# Learned estimates of DFT results for real and hypothetical materials (not simulated directly)

compound & space group & theory & real dielectric function ε_1(633 nm) \\
\hline
trigonal Y₆Nb₃C₈ & P-31m & ML-r²SCAN & 6.5 \\